compound & functional & remark & result \\
\hline
β-In0.5Ga1.5O3/β-Al1.25In0.5Ga0.25O3 on β-Al0.25Ga1.75O3(−201) & an ML model of a dielectric-dependent hybrid + spin-orbit coupling & this method failed a lab check & CBO (β-Al1.25In0.5Ga0.25O3 relative to β-In0.5Ga1.5O3) 0.8 eV \\
Sr0.5Pb0.5Sn0.75Ti0.25O3/KNbO3 heterojunction, strained to SrZr0.5Ti0.5O3 (001) & an ML model of a dielectric-dependent hybrid + spin-orbit coupling & this method failed a lab check & CBO (KNbO3 relative to Sr0.5Pb0.5Sn0.75Ti0.25O3) -1.6 eV \\
KSb0.25Ta0.75O3/CaZrO3 heterojunction, strained to CaHfO3 (001) & an ML model of a dielectric-dependent hybrid + spin-orbit coupling & this method failed a lab check & CBO (CaZrO3 relative to KTa0.75Sb0.25O3) 2.1 eV \\
β-Al0.25In0.25Ga1.5O3/β-Ga1.25Al0.75O3 heterojunction, strained to β-Al1.5In0.5O3 (010) & an ML model of a dielectric-dependent hybrid + spin-orbit coupling & this method failed a lab check & CBO (β-Al0.75Ga1.25O3 relative to β-Al0.25In0.25Ga1.5O3) 0.8 eV \\
β-AlGaO3/β-AlGa0.5In0.5O3 heterojunction, strained to β-Al1.25Ga0.75O3 (−201) & an ML model of a dielectric-dependent hybrid + spin-orbit coupling & this method failed a lab check & CBO (β-AlIn0.5Ga0.5O3 relative to β-AlGaO3) -0.8 eV \\
Ca0.5Sr0.5SnO3/YLuO3 heterojunction, strained to GdScO3 (001) & an ML model of a dielectric-dependent hybrid + spin-orbit coupling & this method failed a lab check & CBO (YLuO3 relative to Sr0.5Ca0.5SnO3) 3.0 eV \\
LaLu0.5Al0.5O3/Ag0.5Na0.5SbO3 heterojunction, strained to SrTiO3 (001) & an ML model of a dielectric-dependent hybrid + spin-orbit coupling & this method failed a lab check & CBO (Na0.5Ag0.5SbO3 relative to LaAl0.5Lu0.5O3) -4.0 eV \\
LaGaO3/AgTaO3 heterojunction, strained to Bi0.5Al0.5Ga0.5Lu0.5O3 (001) & an ML model of a dielectric-dependent hybrid + spin-orbit coupling & this method failed a lab check & CBO (AgTaO3 relative to LaGaO3) -1.9 eV \\